amorphous Si0.64Zn0.28Ca0.08O1.297N0.229; ML-r2SCAN+rVV10 (remark: a learned potential made the glass); formation energy relative to the pure elements: -2.42 eV/atom
amorphous Ta51Ni38La11; ML-r2SCAN (remark: a learned potential made the glass); formation energy relative to the pure elements: 0.00 eV/atom